Machine-learning estimates, not calculations

Q: What does ML-predicted r2SCAN+rVV10 give for P4/mmm CuAu(001) on P63mc KSnAs(10-10) (remark: this method failed a lab check: work of separation)?
A: The W_sep is 1.6 J m-2.

Q: What does ML-predicted r2SCAN+rVV10 give for Li(110) on TiO2(110) (brookite structure) (remark: this method failed a lab check: a work of adhesion's change between two substrates)?
A: The W_sep is 2.6 J m-2.

Q: What does ML-predicted r2SCAN+rVV10 give for Fm-3m Rb2O(110) grown on Fm-3m Li2Se(110)?
A: The W_sep is 0.7 J m-2.

Task: estimate the ML-predicted r2SCAN+rVV10 result for P6_3/mmc Tc(0001) grown on P-3m1 CaMg2N2(0001) (remark: this method failed a lab check: work of separation).
Answer: W_sep 2 J m-2

Q: What does ML-predicted r2SCAN+rVV10 give for P6_3/mmc Tc(0001) grown on R-3c TeO3(01-12) (remark: this method failed a lab check: work of separation)?
A: The W_sep is 4.9 J m-2.

Q: What does ML-predicted r2SCAN+rVV10 give for Pm-3m SmRh(111) grown on R-3m Bi2Te3(0001) (remark: this method failed a lab check: work of separation)?
A: The W_sep is 1.9 J m-2.

Task: estimate the ML-predicted r2SCAN+rVV10 result for Fm-3m Ir(111) grown on P2_13 PtAl(111).
Answer: W_sep 4 J m-2

Task: estimate the ML-predicted r2SCAN+rVV10 result for P6/mmm YSi2(10-10) on P42/mnm ZnSb2O6(100) (remark: this method failed a lab check: work of separation).
Answer: W_sep 2.7 J m-2

Q: What does ML-predicted r2SCAN+rVV10 give for Pmmn CuTe(001) grown on Cmcm YGe3(010)?
A: The W_sep is 1.4 J m-2.

Q: What does ML-predicted r2SCAN+rVV10 give for Cmcm YGe3(010) grown on Pnma LaLuO3(100) (remark: this method failed a lab check: work of separation)?
A: The W_sep is 1.6 J m-2.

Task: estimate the ML-predicted r2SCAN+rVV10 result for Cmcm Nb2B3(010) on Fm-3m LiCl(100) (remark: this method failed a lab check: work of separation).
Answer: W_sep 0.5 J m-2

Task: estimate the ML-predicted r2SCAN+rVV10 result for Ibam Ti6Ge5(011) on Cmc21 Ag5SbS4(010) (remark: this method failed a lab check: work of separation).
Answer: W_sep 2.4 J m-2

Task: estimate the ML-predicted r2SCAN+rVV10 result for Pm-3m MgPd(100) grown on P-4m2 InGaSb2(100) [zincblende (110)] (remark: this method failed a lab check: work of separation).
Answer: W_sep 2.2 J m-2

Task: estimate the ML-predicted r2SCAN+rVV10 result for P6_3/mmc Tb(10-10) grown on Pnma PtSi(101).
Answer: W_sep 3.6 J m-2

Q: What does ML-predicted r2SCAN+rVV10 give for Pmn2_1 WTe2(001) grown on P6_3mc BeO(10-10) (remark: this method failed a lab check: work of separation)?
A: The W_sep is 0.3 J m-2.

Task: estimate the ML-predicted r2SCAN+rVV10 result for Fm-3m TiN(100) grown on P2_13 RhSi(100).
Answer: W_sep 1.7 J m-2